Ba<sub>2</sub>Fe<sub>2</sub>OPo<sub>2</sub>F<sub>2</sub> (I4/mmm) by ML-r2SCAN and HSE06 → static permittivity 17.6
Gd<sub>3</sub>HO<sub>6</sub> (P-1) by ML-r2SCAN+U, with HSE06's ε∞ → static permittivity 14.2